zinc pertechnetate (#147) was studied in ML-r2SCAN shifted to the HSE06 gap, where its Abbe value equals 18.0.